Predictions of a model fitted to DFT for materials that may not exist (not first-principles results).

With ML-r2SCAN+rVV10 with HSE06 band edges, we obtain for an O_Te center in In3AgRbCsTe6 (space group C2/c) (remark: further charges may be stable) a (0/−) thermodynamic transition level above the valence band edge of 1.67 eV.
Calculations on the Nb5C6 (10-12) surface (space group P6_3/mcm) with ML-RPBE yield an E_ads(C) from RPBE of 1.93 eV.
Calculations on a Bi0.5La0.5ScO3/Y0.5La0.5ScO3 heterostructure, coherently strained to (001)-oriented PrScO3 with an ML model of a dielectric-dependent hybrid with spin–orbit coupling (remark: this method failed a lab check) yield a conduction-band edge of La0.5Y0.5ScO3 above that of La0.5Bi0.5ScO3 of 1.64 eV.
Calculations on Ag3Np4LiK3CsO12 (space group P-1) with ML-DFT-r2SCAN yield an ε(0) of 13.7.